Surrogate-model predictions

At the surrogate r2SCAN+rVV10 level, KLaO2(10-14) deposited on cubic CdSe(110) shows a work per unit area to separate the interface into two free surfaces of 0.56 J/m².